Estimated by a model fitted to DFT

compound  method  work of separation [J/m²]
InTaO4(110) deposited on K2S3(100)  estimated r2SCAN+rVV10  0.6
HfN(100) deposited on Sb(0001)  estimated r2SCAN+rVV10  1.1